Calculated results with some random noise added

[approximate r2SCAN meta-GGA] monoclinic ZrO2 (#14), migration of the chlorine interstitial, q=+1 (remark: The r2SCAN search in 96 sites also met a path whose top is at only about 1.2 eV): migration barrier (within the (1 0 0) plane) = 1.53 eV